These calculated values have been blurred a little, so none is exact

Q: What does approximate HSE06 give for N on O's site next to a vacancy of O in monoclinic HfO2?
A: The complex binding energy for total charge +1 is 0.83 eV.

Task: estimate the approximate HSE06 result for Mg on Zr's site next to N on O's site in monoclinic ZrO2 (P21/c).
Answer: binding energy for Mg_Zr(-2) + N_O(+4) → Mg_Zr–N_O(+2) 3.43 eV

Task: estimate the approximate HSE06 result for the B_Si-B_Si pair in β-Si3N4 (remark: the host may rearrange around B_Si–B_Si(+1)).
Answer: complex binding energy, B_Si(0) + B_Si(0) + h⁺ → B_Si–B_Si(+1) 1.91 eV

Q: What does approximate HSE06 give for substitutional C on the B sublattice next to a N vacancy in h-BN (remark: C_B–v_N can rearrange into a lower defect)?
A: The thermodynamic charge transition level (+2/+1) from the valence band is 0.57 eV.

Task: estimate the approximate HSE06 result for a F atom occupying an O site next to substitutional Sb on the Ge sublattice in rutile GeO2.
Answer: binding energy when E_F lies at mid-gap -0.8 eV

Task: estimate the approximate HSE06 result for the Al_Hf-Al_Hf pair in HfZrO4 (Pc) (an ordered alloy).
Answer: reaction energy gain for Al_Hf(-1) + Al_Hf(-1) → Al_Hf–Al_Hf(-2) 0.22 eV

Q: What does approximate HSE06 give for B on the Si sublattice and a single Ge atom replacing Si side by side in alpha-quartz SiO2 (P3221)?
A: The binding energy for all-neutral constituents is -0.11 eV.

Task: estimate the approximate HSE06 result for the C_O-Cl_O complex in α-Al2O3 (remark: C_O–Cl_O(-1) has rearranged away from the named sites).
Answer: 0/-1 thermodynamic level (from VBM) 4.59 eV